Properties predicted by machine learning for possibly hypothetical materials (not simulated directly).

formula & symmetry & theory & gap to the next-higher conduction band [eV] \\
\hline
ordered Rb0.25K0.75Cl & Cmmm & ML-r2SCAN+rVV10 & 1.13 \\
C$_{18}$H$_{16}$N$_{2}$Pt$_{4}$ & P2$_{1}$/c & ML-r2SCAN+rVV10 & 0.01 \\
K2NaBiBr6 & P21/c & ML-r2SCAN+rVV10 & 0.01 \\
Ca$_{2}$Bi$_{2}$O$_{5}$ & P$\bar{1}$ & ML-r²SCAN & 0.25 \\
YSc$_{3}$Po$_{4}$Cl$_{4}$ & Pmmn & ML-r2SCAN+rVV10 & 0.04 \\
Fr$_{2}$AgYbF$_{6}$ & Fm$\bar{3}$m & ML-r²SCAN & 4.10 \\
KNaTmF$_{5}$ & P2$_{1}$/c & ML-r²SCAN & 1.07 \\
Ag$_{9}$Sb$_{2}$AsSe$_{9}$ & R3c & ML-r²SCAN & 0.33 \\
LiAlO2 & I-42d & ML-r²SCAN & 2.78 \\
BaGa$_{2}$SiO$_{6}$ & C2/c & ML-r²SCAN & 1.96 \\
Cs$_{2}$HBr & R$\bar{3}$m & ML-r2SCAN+rVV10 & 1.10 \\
C$_{16}$Na$_{20}$N$_{8}$O$_{8}$Zn & P2$_{1}$2$_{1}$2 & ML-r2SCAN+rVV10 & 0.03 \\
Ba$_{2}$MgSc$_{2}$O$_{6}$ & I4/mmm & ML-r²SCAN & 1.05 \\
MgTa$_{2}$(P$_{2}$O$_{7}$)$_{3}$ & P2$_{1}$/c & ML-r²SCAN & 0.00 \\
ZrSn$_{4}$O$_{10}$ & P$\bar{1}$ & ML-r²SCAN & 1.97 \\
Na$_{8}$SnAs$_{4}$ & Fd$\bar{3}$m & ML-r²SCAN & 1.15 \\
yttrium indium oxide & P6$_{3}$/mmc & ML-r²SCAN & 1.08 \\
CaZnPF & P4/nmm & ML-r²SCAN & 0.42 \\
RbSr$_{2}$TaO$_{5}$ & Immm & ML-r²SCAN & 0.38 \\
GeSiBr & P$\bar{3}$m1 & ML-r²SCAN & 0.41 \\
K$_{2}$BaGeP$_{3}$ & Cc & ML-r2SCAN+rVV10 & 0.17 \\
Sn$_{2}$Se$_{3}$S & Pmn2$_{1}$ & ML-r2SCAN+rVV10 & 0.05 \\
strontium gallate & P4$_{2}$/mbc & ML-r²SCAN & 1.55 \\
Au$_{2}$TeO$_{6}$ & Pm & ML-r²SCAN & 0.81 \\